Estimates for ideal, clean interfaces

ML-estimated r2SCAN+rVV10 gives orthorhombic Sn2S3(001) with a trigonal CaI2(0001) overlayer a work of separation per unit area of 0.16 J m⁻².